Surrogate-model predictions

- η′-Cu6Sn5(001)/α-MoGe2(101) interface: estimated r2SCAN+rVV10 W_sep 2.4 J/m²